Surrogate-model predictions

compound  space group  system  theory  result
4H-SiC  P63mc  complex of I at a site normally held by Si and a single S atom replacing C at nearest-neighbour separation  ML-predicted HSE06  stabilization energy of the pair in I_Si(0) + S_C(+2) → I_Si–S_C(+2) 0.67 eV
monoclinic HfO2  -  Lu_Hf-Mg_Hf complex  estimated HSE06  complex binding energy with E_F at the conduction band's bottom -0.33 eV